# ML estimates for possibly hypothetical materials

Calculations on tetragonal La<sub>6</sub>Sc<sub>4</sub>Al<sub>5</sub>Co<sub>3</sub>Pd<sub>2</sub> in P4/mmm with ML-r²SCAN yield a ΔH<sub>f</sub> of -0.44 eV atom⁻¹. With ML-r²SCAN, we obtain for hexagonal La<sub>23</sub>AuAl<sub>72</sub> in P-6m2 a ΔH<sub>f</sub> of -0.45 eV atom⁻¹. With ML-r²SCAN, we obtain for hexagonal Y<sub>8</sub>Mn<sub>9</sub>Al<sub>3</sub>Zn<sub>24</sub> in P-62m a ΔH<sub>f</sub> of -0.30 eV atom⁻¹. Calculations on orthorhombic Pb<sub>7</sub>CO<sub>16</sub> in Immm with ML-HSE06 yield a ΔH<sub>f</sub> of -0.71 eV atom⁻¹. Calculations on orthorhombic Y<sub>3</sub>VNi<sub>4</sub>Ge<sub>3</sub>W<sub>4</sub> in Fmm2 with ML-r²SCAN yield a ΔH<sub>f</sub> of -0.36 eV atom⁻¹. Calculations on tetragonal CaRuSn in P4/nmm with ML-r²SCAN yield a ΔH<sub>f</sub> of -0.43 eV atom⁻¹. With ML-r2SCAN+rVV10, we obtain for trigonal Ta<sub>2</sub>NbS<sub>4</sub>Se<sub>2</sub> in P3m1 a ΔH<sub>f</sub> of -1.12 eV atom⁻¹. With ML-r²SCAN, we obtain for orthorhombic Zr<sub>2</sub>RhAl in Amm2 a ΔH<sub>f</sub> of -0.65 eV atom⁻¹.